Estimates for ideal, clean interfaces

Formula, Method, Remark, Work per unit area to separate the interface into two free surfaces [J m⁻²]
A15 Cr3Si(110)/C15 NdPt2(110) interface, surrogate r2SCAN+rVV10, -, 4.21
fcc Pb(100)/orthorhombic Co2Si(101) interface, surrogate r2SCAN+rVV10, -, 2.33
fcc Pt(100)/tetragonal FeGa3(001) interface, surrogate r2SCAN+rVV10, this method failed a lab check: work of separation, 4.23
cubic SrPd2(100)/cubic RbAu(110) interface, surrogate r2SCAN+rVV10, this method failed a lab check: work of separation, 1.18